Estimates for ideal, clean interfaces

[ML-r²SCAN+rVV10] I4/mcm V5Si3(100)/F-43m BP(110) junction (remark: this method failed a lab check: work of separation): ideal work of separation = 3.21 J/m^2
[ML-r²SCAN+rVV10] P6/mmm YbSi2(10-11)/R-3m Bi2Se3(0001) junction (remark: this method failed a lab check: work of separation): ideal work of separation = 0.54 J/m^2
[ML-r²SCAN+rVV10] P4/mmm Ba2Nb5O9(001)/F-43m NbRuSb(110) junction (remark: this method failed a lab check: work of separation): ideal work of separation = 1.52 J/m^2
[ML-r²SCAN+rVV10] P63/mmc Nb2AlC(0001) on Fm-3m Ir(111): ideal work of separation = 6.28 J/m^2
[ML-r²SCAN+rVV10] P-3m1 SiTe2(01-11)/Fd-3m TiW(110) [bcc (110)] junction: ideal work of separation = 3 J/m^2
[ML-r²SCAN+rVV10] I-4 ZnIn2Se4(100)/I4/mmm Sr3Ti2O7(001) junction: ideal work of separation = 0.24 J/m^2
[ML-r²SCAN+rVV10] P63/mmc Sr(0001)/I4/mcm Ba3SiO5(001) junction (remark: this method failed a lab check: work of separation): ideal work of separation = 0.82 J/m^2
[ML-r²SCAN+rVV10] Pm-3m NdCd(111) on Im-3m V(110): ideal work of separation = 2.93 J/m^2
[ML-r²SCAN+rVV10] Fm-3m VN(100)/Pm-3m NbO(100) junction: ideal work of separation = 4.36 J/m^2
[ML-r²SCAN+rVV10] Pm-3m Pd3Sn(100)/R32 Ni3Se2(01-12) junction: ideal work of separation = 1.89 J/m^2
[ML-r²SCAN+rVV10] TiAl(101)/NbB(111) interface (remark: this method has passed no lab check, and failed one on pairs that react): ideal work of separation = 3.97 J/m^2
[ML-r²SCAN+rVV10] I41/amd Mo2N(001)/Pm-3m YPd3(111) junction: ideal work of separation = 2.89 J/m^2
[ML-r²SCAN+rVV10] W(110)/CaSnO3(001) interface (remark: this method failed a lab check: a work of adhesion's change between two substrates): ideal work of separation = 3.23 J/m^2
[ML-r²SCAN+rVV10] Pm-3m SrZrO3(110) on I-42d CuGaTe2(110): ideal work of separation = 1.15 J/m^2
[ML-r²SCAN+rVV10] I41md TaAs(103) on P-3m1 Sc2C(01-11): ideal work of separation = 2.18 J/m^2
[ML-r²SCAN+rVV10] Pm-3m TmIn3(110)/R-3m KLaO2(0001) junction (remark: this method failed a lab check: work of separation): ideal work of separation = 0.45 J/m^2